formula; theory; unrelaxed work of adhesion [J/m²]
Au(110)/monolayer BiOBr; ML-r²SCAN+rVV10; 0.5
Zr(0001)/monolayer GeSe; ML-r²SCAN+rVV10; 4.7
monolayer GaSe on NiSi2(110); ML-r²SCAN+rVV10; 0.3
Co(10-10)/monolayer PdSe2; ML-r²SCAN+rVV10; 3.6
NbSe2/monolayer PbI2; ML-r²SCAN+rVV10; 0.2
monolayer WSe2 on In(101); ML-r²SCAN+rVV10; 0.4
Bi(01-12)/monolayer BiOBr; ML-r²SCAN+rVV10; 0.3
monolayer HfSe2 on NiSi2(111); ML-r²SCAN+rVV10; 0.6
Bi(01-12)/monolayer TiS3; ML-r²SCAN+rVV10; 0.4
VS2/monolayer phosphorene; ML-r²SCAN+rVV10; 0.3
Cu3Au(111)/monolayer SnSe2; ML-r²SCAN+rVV10; 1.4
Ni(111)/monolayer GaTe; ML-r²SCAN+rVV10; 1.1